Machine-learning estimates, not calculations

Compound  Symmetry  System  Functional  Remark  (0/2-) level relative to the valence band maximum [eV]
o-hafnium oxide  Pca21, orthorhombic  N-on-O substitution complexed with N at an interstitial site  ML-estimated HSE06  shallow levels aren't counted  3.2